Estimates, from a fitted model

compound | ML-estimated band gap [eV]
FeTeBr: 1.2
Mg1 Na4 O3: 3.8
Cs<sub>0.7</sub>Rb<sub>0.3</sub>GaS<sub>2</sub>: 3.7
CuIn0.8Zn0.2Se2: 1.1
B3 F1 Ni5 O9: 3.9
Al<sub>0.7</sub>Mn<sub>0.3</sub>N: 3.1
O12 Te3 W1 Y2: 3.5
Ag2 Cd2 O12 S3: 4.5
Ca3Bi0.1Al1.9Si3O12: 6.3
Li1 P2 S6 Sb1: 2.4
P63mc Hg0.45Zn0.55Te: 0.79
Bi1 Cs1 O6 Ti2 (P4mm): 3.3
CuSbPbS1.3Se1.7: 1.0
Ag1 Al2 Na1 Se4 (I-42d): 2.8
KYO2: 6.1
CdYAgTe3: 1.2
ScCu<sub>0.75</sub>Cr<sub>0.25</sub>Ca<sub>0.05</sub>O<sub>2</sub>: 3.0
Ga4 Hg1 P4 Se1: 1.7
LiGaS<sub>1.8</sub>Se<sub>0.2</sub>: 3.7
As2 Mg1 Sn1: 1.1
V<sub>2</sub>SnTe<sub>0.9</sub>Se<sub>0.1</sub>O<sub>6</sub>: 1.9
Br5 C7 N2 Se2: 2.7
Cs1 Se2 Sm1: 2.9
Na2HfTeO6: 3.6